# A fitted model's guesses for real and hypothetical materials (not calculations)

With ML-r²SCAN+D3, we obtain for amorphous Te28S22As20Ge17Si13 (remark: a learned potential made the glass) a predicted energy gap excluding band tails of 1.4 eV.
Calculations on amorphous GeO2-Sc2O3 (molar ratio 91.3:8.7) with ML-DFT-HSE06 (remark: a learned potential made the glass) yield a predicted electronic band gap taking tail states into account of 4.7 eV.